These calculated values have been blurred a little, so none is exact

| Crystal | Space group | Case | Method | Remark | Result |
|---|---|---|---|---|---|
| 4H-silicon carbide | P6₃mc, No. 186 | complex of S at the C position and B at the C position (S_C–B_C) | approximate HSE06 | - | association energy for EF at the VBM (> 0 is attractive) 0.56 eV |
| monoclinic HfO2 | P21/c | F on O's site next to Mg on Hf's site | approximate HSE06 | the host may rearrange around F_O–Mg_Hf(+1) | (-/+) defect level above the top of the valence band 0.7 eV |
| HfZrO4 | Pc | Al on Zr's site next to La on Zr's site, an ordered alloy | approximate HSE06 | the host may rearrange around Al_Zr–La_Zr(0) | association energy for neutral defects (> 0 is attractive) 1.6 eV |